Estimates, from a fitted model

For each compound: ML-estimated band gap [eV]; ML-estimated highest phonon frequency [cm⁻¹]; ML-estimated average atomic volume [Å³]; ML-estimated static dielectric constant; ML-estimated Debye temperature Θ_D [K]
ZrS1.9Se0.1: 1.7 340 23 30.9 274
Pr0.7Lu0.3VO4: 3.4 900 14.1 11.8 389
Ba2Sb1.7Bi0.3Te5: 0.56 170 36 72 169
Ba0.9V0.1Cl2: 4.2 240 30 7.7 209
K0.9Na0.1InSe2: 2.6 230 29 10.6 181
LiNb3S4O16: 3.4 1200 13.9 15.6 358
Bi0.4In1.6Ga4S9: 2.6 410 23 12.5 260
Ag1.92Zn0.98Sn0.18Fe0.595Si0.255As4: 0.58 320 20 20.9 239
BaTl2GeSe4 (No. 23): 1.8 270 30 18.2 146
Al2CuS3.325Se0.175: 3.1 470 19.4 8.1 381
GaAs0.75Bi0.25: 0.47 260 25 16.2 282
barium holmium niobate: 3.8 800 15.0 39.4 440
BaBe2As2: 0.9 510 20 18.4 348
H15RhN5F3: 3.5 3200 8.1 4.87 380
In2SiAg2S6: 2.4 530 22 10.2 222
Cs2SnI5.74Br0.26: 1.3 180 44 8.5 99.7